Machine-learning estimates, not calculations

Pbcm TlF(100) on R-3c NdAlO3(10-14) was studied in estimated r2SCAN+rVV10, where its W_sep equals 0.38 J/m².
Within estimated r2SCAN+rVV10, TlErS2(0001) covered by Au(110) (remark: this method failed a lab check: work of separation) is found to have a W_sep of 0.62 J/m².
Ag2SO4(001) covered by ThRh3(111) was studied in estimated r2SCAN+rVV10 (remark: this method failed a lab check: work of separation), where its W_sep equals 2.17 J/m².
Within estimated r2SCAN+rVV10, Ge4As2Te7(0001) covered by InPS4(100) is found to have a W_sep of 0.22 J/m².
Within estimated r2SCAN+rVV10, I4/mcm Co2B(101) on Pnnm PtGe2(101) is found to have a W_sep of 2.92 J/m².
the Ca(111)/corundum-type Al2O3(01−12) interface was studied in estimated r2SCAN+rVV10 (remark: this method failed a lab check: a work of adhesion's change between two substrates), where its W_sep equals 1.29 J/m².
Within estimated r2SCAN+rVV10, Cmce Ga(111) on I4/mmm TiH2(101) is found to have a W_sep of 1.59 J/m².
Within estimated r2SCAN+rVV10, ZrGe2(021) covered by NdCd(110) is found to have a W_sep of 2.13 J/m².
Within estimated r2SCAN+rVV10, TaNi2(001) covered by Y5Ge3(10-10) is found to have a W_sep of 3.58 J/m².
Within estimated r2SCAN+rVV10, Fm-3m Na2O(110) on Fm-3m BaTe(100) is found to have a W_sep of 0.48 J/m².
P-3m1 Ti2O(0001) on I4/mcm Ta2Ni(211) was studied in estimated r2SCAN+rVV10, where its W_sep equals 4.92 J/m².
Within estimated r2SCAN+rVV10, P6/mmm NbAu2(10-10) on R-3m Sb2Te2Se(0001) (remark: this method failed a lab check: work of separation) is found to have a W_sep of 1.99 J/m².